A fitted model's guesses for known or invented materials

double-layer YCuP₂Se₆ | ML-r²SCAN+rVV10 (remark: this method failed a lab check) | work of separation 0.257 J/m²
double-layer Ti₂PTe₂ | ML-r²SCAN+rVV10 (remark: this method failed a lab check) | work of separation 0.371 J/m²
double-layer MgThBr₆ | ML-r²SCAN+rVV10 (remark: this method failed a lab check) | work of separation 0.279 J/m²
double-layer IrOI₂ | ML-r²SCAN+rVV10 (remark: this method failed a lab check) | work of separation 0.298 J/m²
bilayer ZrTaSe4 | ML-r²SCAN+rVV10 (remark: this method failed a lab check) | work of separation 0.333 J/m²
double-layer TeBr₂ | ML-r²SCAN+rVV10 (remark: this method failed a lab check) | work of separation 0.215 J/m²
double-layer BiTe₄Br | ML-r²SCAN+rVV10 (remark: this method failed a lab check) | work of separation 0.293 J/m²
double-layer CoC₂S₂O₆F₆ | ML-r²SCAN+rVV10 (remark: this method failed a lab check) | work of separation 0.165 J/m²
double-layer CrI₃ | ML-r²SCAN+rVV10 (remark: this method failed a lab check) | work of separation 0.212 J/m²
double-layer HfTeS | ML-r²SCAN+rVV10 (remark: this method failed a lab check) | work of separation 0.278 J/m²
bilayer Al2Te3 | ML-r²SCAN+rVV10 (remark: this method failed a lab check) | work of separation 0.221 J/m²
double-layer NbS₂Br₂ | ML-r²SCAN+rVV10 (remark: this method failed a lab check) | work of separation 0.224 J/m²
Y₂GeI₂ bilayer (space group No. 166) | ML-r²SCAN+rVV10 (remark: this method failed a lab check) | work of separation 0.218 J/m²
P₂S₃ bilayer (space group No. 2) | ML-r²SCAN+rVV10 (remark: this method failed a lab check) | work of separation 0.231 J/m²
bilayer MoCu2Se4 | ML-r²SCAN+rVV10 (remark: this method failed a lab check) | work of separation 0.316 J/m²
Tl₂Si₂O₅(OH)₄ bilayer (space group No. 1) | ML-r²SCAN+rVV10 (remark: this method failed a lab check) | work of separation 0.467 J/m²